Surrogate-model predictions

Fm-3m Al(100) on Pca21 CoAsS(010); ML-predicted r2SCAN+rVV10 (remark: this method failed a lab check: work of separation); work of separation 1.56 J m-2
TiN(001) bonded to LaGaO3(100) (orthorhombic perovskite structure); ML-predicted r2SCAN+rVV10 (remark: this method failed a lab check: a work of adhesion's change between two substrates); work of separation 1.79 J m-2
P4/nmm Bi2OS2(001) on I-4 ZnIn2Se4(100); ML-predicted r2SCAN+rVV10; work of separation 0.25 J m-2
film of SnSe2(0001) (P-3m1) on Sr2TiO4(001) (I4/mmm); ML-predicted r2SCAN+rVV10; work of separation 0.41 J m-2
Zr(0001) bonded to Si2N2O(110) (sinoite structure); ML-predicted r2SCAN+rVV10 (remark: this method failed its lab check); work of separation 2.86 J m-2
C2/m CuNbO3(021) on Pnma SrCaSi(001); ML-predicted r2SCAN+rVV10; work of separation 2.14 J m-2
film of Ti3Ge(101) (I-4) on AlB2(0001) (P6/mmm); ML-predicted r2SCAN+rVV10; work of separation 4.69 J m-2
film of HfW2(100) (Fd-3m) on Ti2InN(0001) (P63/mmc); ML-predicted r2SCAN+rVV10; work of separation 4.61 J m-2
film of LaTe(100) (Fm-3m) on YIr2(111) (Fd-3m); ML-predicted r2SCAN+rVV10; work of separation 2.37 J m-2
TiN(001) bonded to TiSi2(010) (C54 structure); ML-predicted r2SCAN+rVV10 (remark: this method has passed no lab check, and failed one on pairs that react); work of separation 1.6 J m-2
Ni(111) bonded to SrF2(111) (fluorite structure); ML-predicted r2SCAN+rVV10 (remark: this method failed a lab check: a work of adhesion's change between two substrates); work of separation 0.55 J m-2
film of LaZn(110) (Pm-3m) on PtSi(101) (Pnma); ML-predicted r2SCAN+rVV10; work of separation 2.87 J m-2
film of Pd2B(010) (Pnnm) on LaMg(110) (Pm-3m); ML-predicted r2SCAN+rVV10; work of separation 3.02 J m-2
film of ZrPtGe(100) (Pnma) on Hf(0001) (P63/mmc); ML-predicted r2SCAN+rVV10; work of separation 3.92 J m-2
film of ZrH2(101) (I4/mmm) on PdSb2(100) (Pa-3); ML-predicted r2SCAN+rVV10; work of separation 1.45 J m-2
film of FeSn(10-10) (P6/mmm) on TiN(100) (Fm-3m); ML-predicted r2SCAN+rVV10; work of separation 1.22 J m-2
film of SrMg(110) (Pm-3m) on Co2Si(101) (Pnma); ML-predicted r2SCAN+rVV10; work of separation 2.6 J m-2
film of K3Sb(10-10) (P63/mmc) on ZnGa2O4(111) (Fd-3m); ML-predicted r2SCAN+rVV10; work of separation 2.1 J m-2
film of LaZn5(10-10) (P6/mmm) on ZrSi2(010) (Cmcm); ML-predicted r2SCAN+rVV10; work of separation 2.93 J m-2
P63/mmc Er(10-11) on P212121 BaGeO3(001); ML-predicted r2SCAN+rVV10 (remark: this method failed a lab check: work of separation); work of separation 1.47 J m-2
F-43m Li2AgSb(110) on P63mc BeO(11-20); ML-predicted r2SCAN+rVV10; work of separation 0.56 J m-2
film of ZrO2(001) (P42/nmc) on GaN(11-20) (P63mc); ML-predicted r2SCAN+rVV10; work of separation 1.34 J m-2
film of MoS2(0001) (P63/mmc) on KPrS2(0001) (R-3m); ML-predicted r2SCAN+rVV10; work of separation 0.26 J m-2
P21/c HfO2(111) on I4/mmm Pr2O2Te(101); ML-predicted r2SCAN+rVV10; work of separation 0.77 J m-2